Be4Pd5Se (space group I4/mmm, No. 139); ML-DFT-r2SCAN; bulk modulus 110 GPa
Co3ZnAlSi (space group Pm, No. 6); ML-DFT-r2SCAN; bulk modulus 183 GPa